Estimates for ideal, clean interfaces

## P2$_{1}$/c Ag$_{2}$SiS$_{3}$ (10$\bar{1}$) with a R$\bar{3}$m Bi$_{3}$Se$_{4}$ (0001) overlayer
estimated r2SCAN+rVV10 results
remark: this method failed a lab check: work of separation
work of separation: 0.24 J/m²

## P6$_{3}$mc cadmium sulfide (11$\bar{2}$0) with a P$\bar{6}$m2 gallium selenide (0001) overlayer
estimated r2SCAN+rVV10 results
work of separation: 0.24 J/m²

## P6$_{3}$mc cadmium sulfide (0001)A with a P4$_{2}$/mnm molybdenum dioxide (100) overlayer
estimated r2SCAN+rVV10 results
remark: this method failed a lab check: work of separation
work of separation: 0.81 J/m²

## P2$_{1}$3 cobalt monosilicide (111) with an I4/mmm molybdenum disilicide (001) overlayer
estimated r2SCAN+rVV10 results
work of separation: 4.3 J/m²